Note: every value here is a machine-learned estimate of the named method's result; none was calculated or measured. Some random noise has been added.

What does estimated HSE06 give for the defect binding energy (pair and separate parts all uncharged, positive means bound) of a single Cu interstitial captured by a vacancy left by a missing S atom in ZnS (F-43m)? 2.60 eV.
Method: estimated HSE06; property: neutral complex binding energy; structure: one Pd atom in an interstitial position next to Sc at an interstitial site in hexagonal La2O3; value: 1.01 eV.
Q: What is the estimated r2SCAN interfacial work of separation for Pt(001) deposited over 3.8 atoms of B per square nanometre on Pd2Si(11-21) (Fe2P structure) (remark: not checked against measurements)? A: 2.9 J/m2.
Estimated HSE06 | Au at an interstitial site attached to the MgV cluster in germanium | interstitial binding energy (relative to the existing neutral cluster and a distant neutral interstitial, positive if bound) | about 3.6 eV
